Estimated by a model fitted to DFT

tetragonal tin monoxide, molybdenum hopping between interstitial positions, q = +2
functional: estimated r²SCAN
migration barrier: 1.06 eV

rhombohedral yttrium oxyfluoride, chromium hopping between interstitial positions, q = +3
functional: ML-estimated HSE06
migration barrier: 2.1 eV

wurtzite aluminum nitride, defect pair of titanium substituting for aluminum and iron in an interstitial position (Ti_{Al}–Fe_{i})
functional: estimated HSE06
remark: shallow levels aren't counted
transition level above valence band (+3/+2): 0.5 eV

ZnO (P63mc), Mo migration by the interstitial mechanism, wurtzite, charge +3
functional: ML-estimated r²SCAN
migration barrier: 1.21 eV

bixbyite indium oxide, defect pair of magnesium substituting for indium and the oxygen self-interstitial (Mg_{In}–O_{i})
functional: surrogate HSE06
binding energy (positive if they attract) (Mg_In(0) + O_i(+2) → Mg_In–O_i(+2)): 1.16 eV

HZO (Pc), zirconium divacancy (v_{Zr}–v_{Zr}), ordered mixed crystal
functional: estimated HSE06
binding energy (positive if they attract) (v_Zr(-1) + v_Zr(0) → v_Zr–v_Zr(-1)): 1.46 eV

monoclinic HfO2 (P21/c), Na on Hf's site next to P on O's site
functional: ML-estimated HSE06
remark: shallow levels aren't counted
transition level above valence band (+2/0): 2.46 eV

disilicon dinitride oxide (Cmc2_1), defect pair of magnesium substituting for silicon and oxygen on the nitrogen site (Mg_{Si}–O_{N})
functional: surrogate HSE06
remark: shallow levels aren't counted
transition level below conduction band (-1/-3): 0.26 eV